Formula	Space group	Case	Functional	Remark	Result
CoAl6	Ccce	(010) surface plane	ML-GGA-PBEsol	-	work function φ 4.31 eV
Si0.7Ga0.3N1.23 gate dielectric on GaN	-	-	ML-r2SCAN with hybrid band edges	a learned potential made the glass; this method failed a lab check	conduction band offset (Si0.7Ga0.3N1.23 relative to GaN) 1.40 eV
hafnium trialuminide (HfAl3)	Pm-3m	(221) surface plane	ML-r²SCAN	-	surface energy 1.35 J m-2
erbium oxide fluoride (ErOF)	R3	(01-15) surface plane, from the bulk band edges	ML-r²SCAN	4f levels left out	IP 7.08 eV
Ag alloyed with Cr (T = 600 K)	-	-	ML-r²SCAN	-	free energy change per solute atom on segregation from the bulk to grain boundaries -0.04 eV
YAl7N8	Cm	Mg on Al's site	an ML model of the study of a defect (r2SCAN, against HSE06's band edges)	further charges may be stable	defect formation energy (DFE) with EF at the center of the band gap, under defect-favoring growth conditions 0.10 eV
sodium calcium sulfate (Na2Ca(SO4)2)	R-3m	(0001) surface plane	ML-r²SCAN	-	IP 5.61 eV
Ru alloyed with Ni (T = 600 K)	-	-	ML-r²SCAN	-	free energy change per solute atom on segregation from the bulk to grain boundaries -0.38 eV